Predictions of a model fitted to DFT for materials that may not exist:

- LaZnAsO (R-3m), at 300 K: ML-r²SCAN median free path (heat carriers) 64 nm
- GaHgSbTe (Pbcm), at 300 kelvin: ML-r²SCAN median free path (heat carriers) 11.8 nm
- MoCeO₄Cl (P3), at 300 kelvin: ML-r²SCAN median free path (heat carriers) 10.3 nm
- Cr4ZrS8 (F-43m), at 300 K: ML-r²SCAN median free path (heat carriers) 94 nm
- AlIn₂P₃ (Imm2), at 300 kelvin: ML-r²SCAN median free path (heat carriers) 505 nm
- PtCaS₃ (Cmcm), at 300 kelvin: ML-r²SCAN median free path (heat carriers) 35.1 nm
- ZnNiAs₂O₇ (I4/mmm), at 300 kelvin: ML-r²SCAN median free path (heat carriers) 13.9 nm
- AlPO₃ (R3̄), at 300 kelvin: ML-r²SCAN+rVV10 median free path (heat carriers) 116 nm
- MnAg₂Te₂S₆ (P1̄), at 300 kelvin: ML-r²SCAN+rVV10 median free path (heat carriers) 8.4 nm
- Mn₂RaO₄ (P2₁/m), at 300 kelvin: ML-r²SCAN+U median free path (heat carriers) 9.0 nm
- Ba2CaF6 (Immm), at 300 K: ML-r²SCAN median free path (heat carriers) 21.8 nm
- KDyS₂O₈ (Pnna), at 300 kelvin: ML-r²SCAN median free path (heat carriers) 13.0 nm